These calculated values have been blurred a little, so none is exact

Within approximate DFT-HSE06, the Sc_Si–Be_Si pair in 4H-silicon carbide (space group No. 186) (remark: Be_Si–Sc_Si can rearrange into a lower defect) is found to have a binding energy of the complex for Be_Si[-] + Sc_Si[0] ⇌ (Be_Si–Sc_Si)[-] (isolated defects minus complex) of 1.3 eV. Within approximate DFT-HSE06, the Cuᵢ–Al_Hf pair in monoclinic hafnia (space group No. 14) is found to have an ε(+/2+) − Ev of 0.52 eV. Within approximate DFT-HSE06, the La_Zr–Cl_O pair in monoclinic zirconium dioxide is found to have a binding energy of the complex for neutral pair from neutral constituents (isolated defects minus complex) of 4.69 eV. Within approximate DFT-HSE06, F on O's site next to Ti on Al's site in alpha-Al2O3 (space group R-3c) is found to have an ε(0/+) − Ev of 5.45 eV. Within approximate DFT-HSE06, the Fe_Ga–Al_Ga pair in GaN (gallium(III) nitride) is found to have a binding energy of the complex for Al_Ga[0] + Fe_Ga[-] ⇌ (Al_Ga–Fe_Ga)[-] (isolated defects minus complex) of 0.07 eV. The Sb_Si–Sb_Si pair in Si (silicon) was studied in approximate DFT-HSE06, where its binding energy of the complex for Sb_Si[+] + Sb_Si[+] ⇌ (Sb_Si–Sb_Si)[2+] (isolated defects minus complex) equals -0.44 eV. Ta on Hf's site next to interstitial H in HfZrO4 (space group Pc) (an ordered alloy) was studied in approximate DFT-HSE06, where its binding energy of the complex for Ta_Hf[+] + Hᵢ[+] ⇌ (Ta_Hf–Hᵢ)[2+] (isolated defects minus complex) equals 0 eV. S on O's site next to interstitial Cu in α-quartz SiO2 (space group P3221) was studied in approximate DFT-HSE06 (remark: S_O–Cu_i(+2) is lower with its parts further apart), where its ε(+/2+) − Ev equals 0.77 eV.